Machine-learning estimates, not calculations

compound, functional, remark, interfacial work of separation [J m-2]
P63/mcm Ti5Si3(10-11) on I222 Ag2BaSnS4(100), ML-predicted r²SCAN+rVV10, this method failed a lab check: work of separation, 2.42
Mo2B(101)/MnPd(110), ML-predicted r²SCAN+rVV10, -, 3.7